Q: What does ML-r²SCAN+rVV10 give for glassy SiYOxNy (Si:Y = 90:10, O:N = 93:7) (remark: a learned potential made the glass)?
A: The formation energy is -2.88 eV/atom.

Task: estimate the ML-r²SCAN+rVV10 result for glassy Ge₀.₁₁As₀.₂₆Sb₀.₀₇Se₀.₅₆ (remark: a learned potential made the glass).
Answer: formation energy -0.10 eV/atom

Task: estimate the ML-r²SCAN+rVV10 result for glassy Al₀.₅₇Zr₀.₃Si₀.₁₃O₁.₇₁₅ (remark: a learned potential made the glass).
Answer: formation energy -3.32 eV/atom

Task: estimate the ML-r²SCAN+rVV10 result for glassy Hf₀.₆₅Sc₀.₁₅Al₀.₁La₀.₁O₁.₈₂₅ (remark: a learned potential made the glass).
Answer: formation energy -3.72 eV/atom